Estimates from a network trained on simulations for known or invented materials (not first-principles results):

Task: estimate the ML-r2SCAN result for paired Sb-on-Ti and Ti-on-Sb antisites in cubic Ti3Sb (charge: 0).
Answer: energy to exchange two nearby atoms 1.96 eV

Q: What does ML-r2SCAN give for glassy Hf-Ba-Sr-O (cation ratio Hf:Ba:Sr = 44:35:21) (remark: a learned potential made the glass)?
A: The static dielectric constant is 15.1.